Estimated by a model fitted to DFT

According to estimated r2SCAN+rVV10, a bcc W(111)/CdCl2(0001) stack (remark: this method failed a lab check: work of separation) has a work of separation of 0.5 J/m².